Machine-learning estimates (not calculations).

formula  symmetry  theory  reflectance (633 nm) [%]
tetragonal MgGa$_2$Sn$_2$  P4/mbm, tetragonal  ML-r2SCAN meta-GGA  83.6
rhombohedral CaPd$_3$  R$\bar{3}$m, rhombohedral  ML-r2SCAN meta-GGA  61.5